Read every value below as a machine-learned estimate of what the stated method would give, not as a calculation or measurement. Some random noise has been added.

Entry for Ge containing the Na-on-Ge substitution and one Fe atom in an interstitial position as nearest neighbours: ML-predicted HSE06 pair binding energy (neutral charge states, negative if unbound) = 2.0 eV.
Here the relaxed interfacial work of separation for Rh(001) on zircon-type ZrSiO4(101) with a sheet density of 5.1e14 P atoms per cm² trapped beneath the film (remark: this method failed a lab check: a work of adhesion's change between two substrates) is given by ML-predicted r2SCAN+rVV10 as about 1.06 J/m².
For the separation energy per unit area (after relaxation, impurity kept on the side that minimizes the energy) for the RuAl(110)/B-ended aluminium diboride-type ZrB2(0001) interface after the addition of C at an areal density of 3.1 nm^-2 (remark: not checked against measurements), the ML-predicted r2SCAN value is 3.5 J/m2.
For the neutral-pair binding energy of Re occupying one In site adjacent to the As-on-P substitution in InP, ML-predicted HSE06 yields 0.0 eV.
Based on ML-predicted HSE06, the pair binding energy (energy of the isolated neutral defects minus that of the neutral pair) for a substitutional Li atom directly beside substitutional Nb on the Ge site in germanium is estimated at 2.67 eV.
Within ML-predicted r2SCAN, the interfacial dopant segregation energy for the Sc/Ge(001) interface with an extra Ru atom between lattice sites (remark: an idealized interface) comes to about -2.2 eV.
With the ML-predicted r2SCAN functional, the relaxed work of adhesion for the Pt(001)/La2SiO5(100) (X1 oxyorthosilicate structure) boundary decorated with Cl at a coverage of 0.77 ML (remark: not checked against measurements) works out to 0.5 J/m².
Note on the interface between Ce(111) and C54-type TiSi2(111) containing 10.4 atoms/nm² of B (remark: this method has passed no lab check, and failed one on pairs that react): work of adhesion (energy per area to part the interface into relaxed surfaces, leaving the impurity where the energy is lower) with ML-predicted r2SCAN+rVV10 is 2.8 J/m².
